- InGaAs2(001) with a ZrAl3 overlayer: ML-r²SCAN with HSE06 band edges (remark: this method failed a lab check) Schottky barrier to the conduction band -0.18 eV